Estimates, from a fitted model

ML-estimated volume per atom [Å³ per atom]
PrCdAsO, 20.2
strontium calcium cadmium arsenide SrCaCdAs2, 26.5
GdSCl, 23.7
K2PbBr6O18, 16.28
potassium sodium zinc fluoride K2NaZnF6, 14.37
NdAgP2O6, 13.59
Ca3Rh7O15 [P63/mcm], 10.92
AlCuS4Sn, 19.52
RbNaEuTaO5 [P4/nmm], 15.34
NaNi0.94Cu0.06BP2O11, 12.87
As6Cd10O24Se, 13.83
W3H9Br3Cl4O4, 16.66
Al6N12O8F11, 13.12
MgTeC3H10N2, 11.13
niobium palladium selenide Nb2PdSe5, 20.8
V7H6BrSN2F, 10.19
GaAs0.71Sb0.29, 24.2
SiP14Pb, 21.1
MgH4NF3, 8.43
K2PtSe2, 26.9
LaFeAsN, 17.71
cesium manganese antimonide CsMn2Sb12, 31.3
cesium rubidium iron fluoride Cs2RbFe6F21, 15.39
Fe2CCl2, 16.67
CrH8Si2NaOCl5 [P-1], 15.92
ErCdNaTeSe2, 27.7
Li4TiSe4, 22.0
RbAlSiO4, 15.14
Mg-Ti-Sn compound Mg6TiSn4, 23.7
Ni5Se4Cl2O12, 13.84
potassium tungsten molybdenum oxide K2WMoO6, 12.53
YbCo5, 13.66